Estimates, from a fitted model

For each compound: ML-estimated hardness [HV]; ML-estimated highest phonon frequency [meV]; ML-estimated mean atomic volume [Å³ per atom]
SmSiIr: 661, 48, 19.25
Ni$_4$CrY: 552, 39, 13.78
Br2AlP2: 204, 70, 27.2
Tm4Zn3Cu6Ge3S18: 436, 49, 19.45
Ti$_{0.5}$Nb$_{0.5}$C: 3077, 83, 10.67
Mo₂SeAlC₂: 631, 100, 13.40
Sn$_2$NiHf: 377, 28, 19.14
WMgHf: 474, 35, 19.70
Al3Tl4In: 70, 25, 24.2
BrPS: 74, 66, 26.5
Rh$_3$SnCe: 463, 30, 17.58
Sc$_3$La$_5$S$_{12}$: 315, 45, 22.9
Hf0.3Zr0.7Fe2: 909, 42, 14.69
TlPd$_2$Mn: 186, 21, 16.42
Hf0.67Nb0.33B2: 2110, 100, 9.54
cubic Ta$_{0.12}$V$_{0.88}$C [#225]: 3278, 92, 9.52
H$_2$SnSi$_4$Ga$_4$Bi$_2$O$_{18}$: 760, 190, 12.09
Fe0.4Sc1.6O3 [Ia-3]: 1118, 87, 11.46
Ce$_{0.1}$Sm$_{0.9}$: 66, 16, 33.3
Zn$_2$Cu: 288, 26, 13.62
Ce$_2$SrCl$_6$O$_{20}$: 187, 140, 14.95
NbTi$_2$N$_2$: 1137, 75, 11.48
AlV4C3: 519, 87, 10.54
Cu3Al2Si6O18: 1094, 140, 12.04